Estimated by a model fitted to DFT

Formula  Method  Remark  Work of separation [J/m²]
Ag2ZnSiO4(010) (Pc) covered by TiSi2(010) (Cmcm)  ML-predicted r²SCAN+rVV10  this method failed a lab check: work of separation  2.2
P63/mmc Ta2AlC(0001) on C2/m As2Te3(100)  ML-predicted r²SCAN+rVV10  this method failed a lab check: work of separation  3
I41md NbAs(001) on Pnma NiSi(001)  ML-predicted r²SCAN+rVV10  -  4.3
I4/mmm NbPd3(112) on Fd-3m LaPt2(111)  ML-predicted r²SCAN+rVV10  -  3.4
Sr2ZnN2(001) (I4/mmm) covered by AuSn(10-10) (P63/mmc)  ML-predicted r²SCAN+rVV10  this method failed a lab check: work of separation  0.9
PdGe(111) (Pnma) covered by Ni3Si(100) (Pm-3m)  ML-predicted r²SCAN+rVV10  -  3.9
SrF2(111) (Fm-3m) covered by CuS(0001) (P63/mmc)  ML-predicted r²SCAN+rVV10  this method failed a lab check: work of separation  0.5
P42/mnm MnO2(100) on Pna21 ZnCl2(010)  ML-predicted r²SCAN+rVV10  -  0.7
Mo2N(001) (I41/amd) covered by Pt2Ge3(100) (Pnma)  ML-predicted r²SCAN+rVV10  -  2.8
Fm-3m La(111) on P-62m CaAgAs(10-10)  ML-predicted r²SCAN+rVV10  this method failed a lab check: work of separation  2.2
Al(001) on PbO(001) (litharge structure)  ML-predicted r²SCAN+rVV10  this method failed a lab check: a work of adhesion's change between two substrates  0.4
MoP(10-10) (P-6m2) covered by YB2(10-10) (P6/mmm)  ML-predicted r²SCAN+rVV10  -  3.6
Li2Se(110) (Fm-3m) covered by MgAg(111) (Pm-3m)  ML-predicted r²SCAN+rVV10  this method failed a lab check: work of separation  0.8
V(110) on top of Sn-ended orthorhombic perovskite-structured CaSnO3(010)  ML-predicted r²SCAN+rVV10  this method failed a lab check: a work of adhesion's change between two substrates  4.7
Ba5Nb4O15(0001) (P-3m1) covered by ScAl3C3(0001) (P63/mmc)  ML-predicted r²SCAN+rVV10  -  1.8
TiPtSn(100) (F-43m) covered by ScPtSb(100) (F-43m)  ML-predicted r²SCAN+rVV10  -  3
I4/mcm Mo5Ge3(100) on Im-3m Fe(100)  ML-predicted r²SCAN+rVV10  -  3.4
Sn(110) (I41/amd) covered by LaMg2(111) (Fd-3m)  ML-predicted r²SCAN+rVV10  -  2.4
AlSb(100) (F-43m) covered by SnSe(010) (Cmcm)  ML-predicted r²SCAN+rVV10  -  0.7
Ti2GaC(0001) (P63/mmc) covered by ZrTe5(010) (Cmcm)  ML-predicted r²SCAN+rVV10  -  2.4
PtAl(111) (P213) covered by In(101) (I4/mmm)  ML-predicted r²SCAN+rVV10  -  2.5
CuInSe2(110) (I-42d) covered by Bi2S3(100) (Pnma)  ML-predicted r²SCAN+rVV10  -  0.4
NaI(110) (Fm-3m) covered by Au(111) (Fm-3m)  ML-predicted r²SCAN+rVV10  this method failed a lab check: work of separation  0.6
Pm-3m LiTl(100) on Pna21 MgSiN2(010)  ML-predicted r²SCAN+rVV10  this method failed a lab check: work of separation  1.2